Estimates, from a fitted model

For each compound: ML-estimated volume modulus [GPa]; ML-estimated highest Γ-point phonon frequency [cm⁻¹]; ML-estimated Young modulus [GPa]; ML-estimated mean atomic volume [Å³]
Nb$_{0.13}$Mo$_{0.87}$: 252, 280, 319, 15.8
In0.4042Sc0.1348Nb3Te4: 74, 280, 91, 25
Sn$_{0.5}$Pb$_{0.5}$O$_{2}$: 172, 720, 182, 12.7
Zn5O4: 137, 590, 111, 12.0
Nb$_{0.54}$Mo$_{0.46}$: 214, 260, 210, 16.7
H$_{4}$As$_{4}$NO$_{6}$F: 25.5, 2100, 35.7, 12.3
LuBa$_{2}$PO$_{6}$: 148, 910, 197, 13.7
LuV$_{2}$N: 173, 520, 222, 13.6